Surrogate-model predictions

Compound & Method & Remark & Result \\
\hline
TiAl(101) on ZnF2(100) (rutile structure) & surrogate r²SCAN+rVV10 & this method has passed no lab check, and failed one on pairs that react & reversible work per unit area to separate the interface into two free surfaces 2.08 J/m^2 \\
Ti$_3$O (0001) with a LaH$_2$ (111) overlayer & surrogate r²SCAN+rVV10 & - & work per unit area to separate the interface into two free surfaces 2.21 J/m^2 \\